Calculated results with some random noise added

Zinc at an aluminum site beside lithium substituting for aluminum in wurtzite AlN was studied in approximate HSE06, where its binding energy of the neutral pair equals 0.78 eV.
Al on Si's site next to interstitial Li in α-quartz SiO2 was studied in approximate HSE06 (remark: some electrons of Al_Si–Li_i(-2) may be the host's own; the host may rearrange around Li_i(-1)), where its binding energy of the complex formed via Al_Si(-1) + Li_i(-1) → Al_Si–Li_i(-2) equals -1.09 eV.
Within approximate HSE06, Sn at a site normally held by Ga and the In_Ga substitutional defect side by side in wurtzite GaN (P63mc) is found to have a pair binding energy at total charge +1 of -0.16 eV.
The S_O-S_O pair in monoclinic HfO2 (P21/c) was studied in approximate HSE06 (remark: a level of S_O–S_O may be missing), where its neutral complex dissociation energy equals 0.9 eV.
Within approximate HSE06, the nearest-neighbour pair of the Zn-on-Ga substitution and C on the O sublattice in monoclinic Ga2O3 is found to have a binding energy, neutral complex from neutral partners of 1.3 eV.
A single S atom replacing As next to the As monovacancy in zinc-blende GaAs (F-43m) was studied in approximate HSE06 (remark: S_As–v_As(-1) can rearrange into a lower defect; the host may rearrange around S_As–v_As(-1); S_As–v_As can rearrange into a lower defect; v_As can rearrange into a lower defect), where its binding energy of the -1 complex equals 0.82 eV.
Within approximate HSE06, the nearest-neighbour pair of the Sn-on-In substitution and Zr occupying one In site in bixbyite In2O3 (Ia-3) is found to have a fixed-charge binding energy (q = +2) of -0.69 eV.
A Nb atom occupying a Zr site beside C at an O site in monoclinic ZrO2 (P21/c) was studied in approximate HSE06 (remark: the host may rearrange around C_O–Nb_Zr(+5); C_O–Nb_Zr(+5) may not be converged; the host may rearrange around C_O(+4)), where its energy lowering upon pairing, C_O(+4) + Nb_Zr(+1) → C_O–Nb_Zr(+5) equals -0.43 eV.
A nearest-neighbor pair of a Si_C substitution and B at a C site in 4H-SiC (P63mc) was studied in approximate HSE06, where its binding energy in the neutral charge state equals 0.83 eV.
Tellurium substituting for silicon beside sulfur at a silicon site in diamond cubic Si (Fd-3m) was studied in approximate HSE06, where its binding energy (positive if they attract) (between neutral defects) equals 2.05 eV.
Within approximate HSE06, the first-neighbour pair formed by a vacancy on the O sublattice and N on the O sublattice in InGaZnO4 (P2/m) (an ordered alloy) is found to have a binding energy (positive if they attract) (Fermi level at the conduction band's bottom) of 0.46 eV.
The V_Al-V_O complex in α-Al2O3 was studied in approximate HSE06 (remark: the host may rearrange around v_Al–v_O(-3); v_Al can rearrange into a lower defect), where its binding energy (attraction positive) for v_Al(-3) + v_O(0) → v_Al–v_O(-3) equals 0.15 eV.